tetragonal Tm2La2Hg(201) surface (space group P4/mbm) | an ML model of the study of adsorption in HSE06 (starting from r2SCAN's structures) | HSE06 adsorption energy of H: -1.08 eV
monoclinic NdAc3Se6(10-1) surface (space group P2_1/m) | ML-RPBE | RPBE-calculated nitrogen adsorption energy ΔE_N*: 1.58 eV
hexagonal Cr3Au(10-10) surface (space group P6_3/mmc) | ML-RPBE | RPBE-calculated hydrogen adsorption energy ΔE_H*: -0.42 eV
triclinic Ta27Se50(110) surface (space group P1) | an ML model of the study of adsorption in HSE06+D4 (starting from r2SCAN's structures) | ΔE_H* (HSE06+D4): -1.04 eV
Cu16Zn8ThGe7S32 (space group P-42m), (201) surface | ML-RPBE | RPBE-calculated oxygen adsorption energy ΔE_O*: 1.12 eV
monoclinic V6Ge5(023) surface (space group C2/m) | ML-DFT-r2SCAN | r²SCAN ΔE_ads(H): -0.84 eV
tetragonal ordered GaAs0.5P0.5(001) surface (space group P-4m2) | an ML model of the study of adsorption in HSE06+D4 (starting from r2SCAN+rVV10's structures) | ΔE_H* (HSE06+D4): 0.28 eV
trigonal Rh7N2(0001) surface (space group P-3m1) | ML-RPBE | RPBE-calculated hydrogen adsorption energy ΔE_H*: -0.63 eV
tetragonal In2SiTe(110) surface (space group I-42d) | an ML model of the study of adsorption in HSE06 (starting from r2SCAN's structures) | HSE06 adsorption energy of S: -0.54 eV
Sr2ZnP2 (space group Ibam), (010) surface | ML-RPBE | RPBE-calculated hydrogen adsorption energy ΔE_H*: 0.71 eV
rhombohedral LaRh3(0001) surface (space group R-3m) | an ML model of the study of adsorption in HSE06 (starting from r2SCAN's structures) | HSE06 adsorption energy of O: -0.48 eV
Hf2Pt2In (space group P42/mnm), (212) surface | ML-RPBE | DFT-RPBE OH adsorption energy: -1.64 eV